Machine-learning estimates, not calculations

Im-3m Nb(110) on P2/c ScTaO4(010)
functional: estimated r2SCAN+rVV10
remark: this method failed a lab check: work of separation
ideal work of separation: 1.82 J m-2

Pm-3n Nb3Te(110) on Fm-3m Mg2Ge(110)
functional: estimated r2SCAN+rVV10
remark: this method failed a lab check: work of separation
ideal work of separation: 2.62 J m-2

face-centered cubic Pb(100) covered by hexagonal Pt2B(0001)
functional: estimated r2SCAN+rVV10
ideal work of separation: 2.46 J m-2

body-centered cubic K(100) covered by tetragonal CuAu(101)
functional: estimated r2SCAN+rVV10
ideal work of separation: 1.26 J m-2

cubic ScB12(111) covered by hexagonal Co(0001)
functional: estimated r2SCAN+rVV10
ideal work of separation: 5.71 J m-2

3C-Ag(100) covered by ε-Ni3N(0001)
functional: estimated r2SCAN+rVV10
ideal work of separation: 2.95 J m-2

monoclinic BiSe2(100) covered by cubic ZnGa2O4(110)
functional: estimated r2SCAN+rVV10
ideal work of separation: 1.01 J m-2

P63/mmc Ti(10-10) on C2/m TaSb2(10-1)
functional: estimated r2SCAN+rVV10
ideal work of separation: 3.07 J m-2

Cmcm CsCuO(100) on P-421m AgYTe2(001)
functional: estimated r2SCAN+rVV10
ideal work of separation: 0.65 J m-2

hexagonal WS2(0001) covered by orthorhombic BiTaO4(010)
functional: estimated r2SCAN+rVV10
ideal work of separation: 0.27 J m-2

Fm-3m Pd(111) on I4/mmm In(101)
functional: estimated r2SCAN+rVV10
ideal work of separation: 3.24 J m-2

orthorhombic Nb2C(100) covered by trigonal Ti3O(10-10)
functional: estimated r2SCAN+rVV10
ideal work of separation: 4.2 J m-2

kesterite-type Cu2ZnSnS4(100) covered by cubic YbHg(110)
functional: estimated r2SCAN+rVV10
remark: this method failed a lab check: work of separation
ideal work of separation: 1.98 J m-2

Fm-3m Mg2Ge(110) on P21/c As2Se3(010)
functional: estimated r2SCAN+rVV10
ideal work of separation: 0.79 J m-2

orthorhombic BaBr2(100) covered by β-Co(100)
functional: estimated r2SCAN+rVV10
remark: this method failed a lab check: work of separation
ideal work of separation: 0.74 J m-2

Ca(001) on top of YB-terminated YB2(11−21)
functional: estimated r2SCAN+rVV10
remark: this method has passed no lab check, and failed one on pairs that react
ideal work of separation: 1.77 J m-2

I-4 Ni3P(101) on R-3m SnSb2Te4(0001)
functional: estimated r2SCAN+rVV10
remark: this method failed a lab check: work of separation
ideal work of separation: 1.13 J m-2

P312 SrGeTeO6(11-20) on Pnnm RuAs2(010)
functional: estimated r2SCAN+rVV10
ideal work of separation: 1.68 J m-2

Fm-3m Cu(100) on Fdd2 Sr3P4(110)
functional: estimated r2SCAN+rVV10
remark: this method failed a lab check: work of separation
ideal work of separation: 1.43 J m-2

P42/mnm ZnF2(100) on P-6m2 GaSe(0001)
functional: estimated r2SCAN+rVV10
ideal work of separation: 0.29 J m-2

rhombohedral PtTe(0001) covered by orthorhombic Pt3Ge2(100)
functional: estimated r2SCAN+rVV10
ideal work of separation: 1.56 J m-2

P4/mbm V3B2(100) on C2/c Ba2ZnO3(001)
functional: estimated r2SCAN+rVV10
remark: this method failed a lab check: work of separation
ideal work of separation: 2.25 J m-2

R-3m Ti8C5(0001) on P63/mmc Nb2GaC(0001)
functional: estimated r2SCAN+rVV10
ideal work of separation: 5.85 J m-2

body-centered cubic Ra(110) covered by cubic Nb3Pt(111)
functional: estimated r2SCAN+rVV10
ideal work of separation: 1.7 J m-2